Surrogate-model predictions

monoclinic ZnWO4(110) with an orthorhombic AuSn4(001) overlayer | ML-r2SCAN+rVV10 (remark: this method failed a lab check: work of separation) | work of separation 0.68 J/m²
P4/mmm TiAl(101) on P312 SrGeTeO6(0001) | ML-r2SCAN+rVV10 (remark: this method failed a lab check: work of separation) | work of separation 0.47 J/m²
SnO2(110) with a TiN(001) overlayer | ML-r2SCAN+rVV10 (remark: this method failed a lab check: a work of adhesion's change between two substrates) | work of separation 2.06 J/m²
cubic RbCaF3(100) with a NiAs-type RhTe(10-10) overlayer | ML-r2SCAN+rVV10 (remark: this method failed a lab check: work of separation) | work of separation 0.2 J/m²
Fm-3m Al(100) on Immm Na2PtO2(011) | ML-r2SCAN+rVV10 (remark: this method failed a lab check: work of separation) | work of separation 0.61 J/m²
trigonal Co2AlSi2(0001) with a cubic HfW2(111) overlayer | ML-r2SCAN+rVV10 | work of separation 4.45 J/m²
rhombohedral CuAlO2(01-12) with an antifluorite Ir2P(110) overlayer | ML-r2SCAN+rVV10 (remark: this method failed a lab check: work of separation) | work of separation 1.15 J/m²
anti-PbCl2-type Cs2S(001) with a cubic InP(100) overlayer | ML-r2SCAN+rVV10 | work of separation 0.72 J/m²